Estimates, from a fitted model

# ML-estimated refractive index; ML-estimated Young modulus [GPa]; ML-estimated volume per atom V₀ [Å³]; ML-estimated ΔH_f [eV/atom]
FeH₈N₄Rb is 1.7 37.2 10.2 -0.31
Ca₂F₉ScSr is 1.5 95 13.1 -4.2
K5Mn3As3IrF24 is 1.4 35.3 15.4 -2.6
K3Zn5Ge2F21 is 1.4 63 13.3 -2.8
DyS₂Tl is 2.7 68 26 -1.7
AlMoNbO₆ is 2.4 285 10.5 -2.7
Ba2SrTeS6 is 2.4 47.4 28 -1.5
DyK₅O₁₆W₄ is 1.7 52 16.9 -2.5
O₆PbTe₂ is 2.2 103 13.9 -1.2
Cl₆H₈N₂Se is 1.8 13.4 15.0 -0.41
Cu₆Ge₃Hg₉Mg₂Te₂₀ is 3.3 44.3 29 -0.24
BrF₈Ta is 1.5 19.3 16.0 -2.3
Cl₄H₈N₂Te is 1.8 16.3 14.1 -0.52
Cl₄PdSr is 1.8 29.1 26 -1.7
Ga₀.₉₉₈Zn₀.₀₀₂HO₂ is 1.8 206 8.2 -1.8
Ni4Sb2S9 is 3.3 80 18.1 -0.40
Li₂Mg₂Mo₃O₁₂ is 1.8 75 13.5 -2.3
Gd1.4Yb0.6Au5I21 is 2.7 16.9 40 -0.48
H₂Se is 1.8 11.1 17.2 -0.06
As₃Ca₄NaO₁₂ is 1.7 96 13.5 -2.5
F₈IP is 1.5 17.8 15.4 -2.1
Fe₁.₀₅Mn₀.₀₁Ge₀.₉₆H₆Se₀.₉O₅.₁ is 1.8 57 9.9 -1.2
Pb₀.₅₅₂Cd₀.₂₇₃Sr₀.₁₄Ba₀.₀₃₅F₂ is 1.7 62 15.8 -2.7
Pb₀.₆₂₁Cd₀.₃Sr₀.₀₇₉Cl₀.₀₈F₁.₉₂ is 1.8 56 15.7 -2.5